Estimated by a model fitted to DFT

surrogate r²SCAN+rVV10 gives a NbSe3(001)/BaMoO3(110) stack a work of separation W_sep of 0.91 J/m2.
surrogate r²SCAN+rVV10 gives a MnPt(110)/MnPd(110) stack a work of separation W_sep of 3.96 J/m2.
surrogate r²SCAN+rVV10 gives a Ba3SiO5(001)/BaNiF6(10-10) stack a work of separation W_sep of 1.13 J/m2.
surrogate r²SCAN+rVV10 predicts that P63/mcm Hf5Si3(10-10) on Fm-3m ThN(111) has a work of separation W_sep of 2.93 J/m2.